compound; space group; theory; G [GPa]
BaCdSe2; No. 26; ML-r2SCAN; 17.1
Ba40CrIn6Ga2Pd; I-4m2; ML-r2SCAN; 7.1